A fitted model's guesses for real and hypothetical materials (not first-principles results):

crystal; method; remark; hole barrier from the first layer into the second layer [eV]
AlAs–InGaAs (In content 37.5%) heterointerface, (001) orientation, at the in-plane lattice constant of In₀.₅₆₂₅Al₀.₄₃₇₅P; ML-HSE06 + spin-orbit coupling; this method failed a lab check; -0.67
In₀.₁₈₇₅Al₀.₅Ga₀.₃₁₂₅P–InP heterointerface, (001) orientation, at the in-plane lattice constant of GaAs; ML-HSE06 + spin-orbit coupling; this method failed a lab check; -0.34
In0.125Al0.5625Ga0.3125N/In0.25Al0.625Ga0.125N on AlN(0001); ML-HSE06 + spin-orbit coupling; this method failed a lab check; -0.14
Hg₀.₀₆₂₅Cd₀.₁₂₅Mg₀.₈₁₂₅S₀.₃₁₂₅Te₀.₆₈₇₅–ZnMgTe (Zn content 31.25%) heterointerface, (001) orientation, at the in-plane lattice constant of Zn₀.₃₁₂₅Mg₀.₆₈₇₅Te; ML-HSE06 + spin-orbit coupling; this method failed a lab check; -0.15